# Approximate values from a learned model

ZrFeZnCo (Pmmm) by ML-DFT-r2SCAN → C66 78.2 GPa
Re3Si (Cmcm) by ML-DFT-r2SCAN → C66 154.9 GPa